Estimated by a model fitted to DFT

estimated HSE06 predicts that a nearest-neighbor Au(Ge)–Ga(Ge) pair in diamond-cubic germanium has a binding energy (positive if they attract) (Au_Ge(0) + Ga_Ge(-1) → Au_Ge–Ga_Ge(-1)) of 0.34 eV.
surrogate HSE06 predicts that a nearest-neighbor Fe(i)–Si(i) pair in diamond cubic silicon (#227) has a binding energy (positive if they attract) (Fermi level at the valence band's top) of 0.1 eV.
estimated HSE06 gives a nearest-neighbor In(Ga)–Se(P) pair in zinc-blende gallium(III) phosphide a binding energy (positive if they attract) (In_Ga(0) + Se_P(+1) → In_Ga–Se_P(+1)) of 0.03 eV.
ML-predicted HSE06 predicts that a nearest-neighbor Te(N)–Zr(Si) pair in beta-silicon nitride has a binding energy (positive if they attract) (Te_N(+2) + Zr_Si(0) → Te_N–Zr_Si(+2)) of 0.85 eV.
ML-HSE06 predicts that a nearest-neighbor Bi(Si)–Mg(Si) pair in 4H-silicon carbide (#186) has a binding energy (positive if they attract) (Bi_Si(+1) + Mg_Si(-1) → Bi_Si–Mg_Si(0)) of 0.61 eV.
ML-estimated HSE06 predicts that I on N's site next to Li on Ga's site in wurtzite GaN (P63mc) has a binding energy (positive if they attract) (I_N(+2) + Li_Ga(0) → I_N–Li_Ga(+2)) of 2.39 eV.
ML-estimated HSE06 predicts that a nearest-neighbor Lu(Ga)–Sr(In) pair in IGZO (InGaZnO4) (#10) (an ordered alloy) has a binding energy (positive if they attract) (Fermi level at mid-gap) of 0.01 eV.
ML-estimated HSE06 gives Be on Hf's site next to F on O's site in monoclinic HfO2 (P21/c) a binding energy (positive if they attract) (Fermi level at mid-gap) of 1.17 eV.
ML-estimated HSE06 gives a nearest-neighbor Ni(B)–P(B) pair in h-boron nitride a binding energy (positive if they attract) (Ni_B(-1) + P_B(0) → Ni_B–P_B(-1)) of 1.67 eV.
surrogate HSE06 predicts that a nearest-neighbor Be(Zn)–S(O) pair in wurtzite zinc(II) oxide (#186) has a binding energy (positive if they attract) (Fermi level at mid-gap) of 0.25 eV.
ML-predicted HSE06 predicts that a nearest-neighbor Al(Zr)–Be(i) pair in monoclinic zirconium oxide has a binding energy (positive if they attract) (Al_Zr(0) + Be_i(+2) → Al_Zr–Be_i(+2)) of 0.76 eV.
ML-predicted HSE06 gives a nearest-neighbor V(Ga)–O(i) pair in CuAu-I ordered In0.5Ga0.5As (an ordered alloy) a binding energy (positive if they attract) (v_Ga(-1) + O_i(0) + h⁺ → v_Ga–O_i(0)) of 0.9 eV.